Machine-learning estimates for real and hypothetical materials (not calculations)

Within ML-r2SCAN + spin-orbit coupling, BPH (No. 164) is found to have a conduction spin splitting of 0.0 meV.
Ba3Ge2S7 (No. 15) was studied in ML-r2SCAN + spin-orbit coupling, where its conduction spin splitting equals 0.0 meV.
Within ML-r2SCAN + spin-orbit coupling, Cs2H2As2O7 (No. 25) is found to have a conduction spin splitting of 0.0 meV.
Within ML-r2SCAN + spin-orbit coupling, Sr3CaHfO6 (No. 167) is found to have a conduction spin splitting of 0.0 meV.